crystal & functional & remark & result \\
\hline
Si0.1875Ge0.8125/GaP heterojunction grown on GaAs(110) & ML-HSE06+SOC & this method failed a lab check & ΔEv (Si0.1875Ge0.8125 relative to GaP) 0.78 eV \\
GaAs/MgS0.25Se0.75 heterojunction grown on In0.25Ga0.75As(001) & ML-HSE06+SOC & this method failed a lab check & ΔEv (GaAs relative to MgS0.25Se0.75) 1.97 eV \\
GaSb/GaAs0.25Sb0.75 on InAs(110) & ML-HSE06+SOC & this method failed a lab check & ΔEv (GaSb relative to GaAs0.25Sb0.75) 0.08 eV \\
Ge/Si0.875Ge0.125 heterojunction grown on GaAs(001) & ML-HSE06+SOC & this method failed a lab check & ΔEv (Ge relative to Si0.875Ge0.125) 0.54 eV \\
Zn0.1875Cd0.8125Se/In0.8125Ga0.1875As heterojunction grown on GaAs(001) & ML-HSE06+SOC & this method failed a lab check & ΔEv (Zn0.1875Cd0.8125Se relative to In0.8125Ga0.1875As) -0.88 eV \\
In0.125Ga0.875As/AlAs0.5P0.1875Sb0.3125 heterojunction grown on GaAs(001) & ML-HSE06+SOC & this method failed a lab check & ΔEv (In0.125Ga0.875As relative to AlAs0.5P0.1875Sb0.3125) 0.07 eV \\
In0.5625Ga0.4375P/Ge heterojunction grown on GaAs(001) & ML-HSE06+SOC & this method failed a lab check & ΔEv (In0.5625Ga0.4375P relative to Ge) -0.96 eV \\
In0.3125Al0.6875N/In0.1875Al0.8125N heterojunction grown on In0.375Ga0.625N(0001) & ML-HSE06+SOC & this method failed a lab check & ΔEv (In0.3125Al0.6875N relative to In0.1875Al0.8125N) 0.11 eV \\
Cd0.625Mg0.375S0.4375Se0.5625/In0.8125Ga0.1875As0.25P0.75 heterojunction grown on InP(001) & ML-HSE06+SOC & this method failed a lab check & ΔEv (Cd0.625Mg0.375S0.4375Se0.5625 relative to In0.8125Ga0.1875As0.25P0.75) -1.01 eV \\
Al0.1875Ga0.8125As0.4375P0.5625/In0.125Al0.875P heterojunction grown on In0.0625Ga0.9375P(001) & ML-HSE06+SOC & this method failed a lab check & ΔEv (Al0.1875Ga0.8125As0.4375P0.5625 relative to In0.125Al0.875P) 0.67 eV \\
Zn0.4375Cd0.5625Se/GaSb heterojunction grown on GaSb(001) & ML-HSE06+SOC & this method failed a lab check & ΔEv (Zn0.4375Cd0.5625Se relative to GaSb) -1.34 eV \\
Al0.25Ga0.75As/Al0.25Ga0.75As0.25P0.75 on GaAs0.1875P0.8125(001) & ML-HSE06+SOC & this method failed a lab check & ΔEv (Al0.25Ga0.75As relative to Al0.25Ga0.75As0.25P0.75) 0.51 eV \\
In0.3125Al0.6875As0.375P0.625/In0.0625Ga0.9375As on In0.0625Ga0.9375As(001) & ML-HSE06+SOC & this method failed a lab check & ΔEv (In0.3125Al0.6875As0.375P0.625 relative to In0.0625Ga0.9375As) -0.64 eV \\
InP/GaAs0.8125Sb0.1875 heterojunction grown on GaAs(001) & ML-HSE06+SOC & this method failed a lab check & ΔEv (InP relative to GaAs0.8125Sb0.1875) -0.58 eV \\
Si0.8125Ge0.1875/In0.5625Al0.25Ga0.1875As heterojunction grown on GaAs(110) & ML-HSE06+SOC & this method failed a lab check & ΔEv (Si0.8125Ge0.1875 relative to In0.5625Al0.25Ga0.1875As) -0.08 eV \\
AlAs0.6875P0.3125/AlAs0.25P0.75 on GaAs0.5P0.5(110) & ML-HSE06+SOC & this method failed a lab check & ΔEv (AlAs0.6875P0.3125 relative to AlAs0.25P0.75) 0.28 eV \\
Zn0.375Mg0.625S0.5Te0.5/MgS0.25Se0.4375Te0.3125 on GaAs(001) & ML-HSE06+SOC & this method failed a lab check & ΔEv (Zn0.375Mg0.625S0.5Te0.5 relative to MgS0.25Se0.4375Te0.3125) 0.27 eV \\
CdSe/CdS0.25Se0.75 heterojunction grown on MgS0.3125Te0.6875(110) & ML-HSE06+SOC & this method failed a lab check & ΔEv (CdSe relative to CdS0.25Se0.75) 0.08 eV \\
GaAs/Al0.25Ga0.75P heterojunction grown on InP(001) & ML-HSE06+SOC & this method failed a lab check & ΔEv (GaAs relative to Al0.25Ga0.75P) 0.35 eV \\
In0.8125Al0.1875As0.1875P0.8125/In0.4375Al0.5625As0.9375Sb0.0625 heterojunction grown on InP(001) & ML-HSE06+SOC & this method failed a lab check & ΔEv (In0.8125Al0.1875As0.1875P0.8125 relative to In0.4375Al0.5625As0.9375Sb0.0625) -0.24 eV \\
In0.5625Ga0.4375As/Al0.4375Ga0.5625As0.3125Sb0.6875 heterojunction grown on InP(001) & ML-HSE06+SOC & this method failed a lab check & ΔEv (In0.5625Ga0.4375As relative to Al0.4375Ga0.5625As0.3125Sb0.6875) -0.40 eV \\
Zn0.75Mg0.25S0.8125Te0.1875/ZnS0.5Se0.25Te0.25 heterojunction grown on Si0.5625Ge0.4375(001) & ML-HSE06+SOC & this method failed a lab check & ΔEv (Zn0.75Mg0.25S0.8125Te0.1875 relative to ZnS0.5Se0.25Te0.25) -0.37 eV \\
ZnTe/Al0.125Ga0.875Sb on InP(001) & ML-HSE06+SOC & this method failed a lab check & ΔEv (ZnTe relative to Al0.125Ga0.875Sb) -0.76 eV \\
Cd0.75Mg0.25Te/Cd0.25Mg0.75Te on MgTe(001) & ML-HSE06+SOC & this method failed a lab check & ΔEv (Cd0.75Mg0.25Te relative to Cd0.25Mg0.75Te) 0.36 eV \\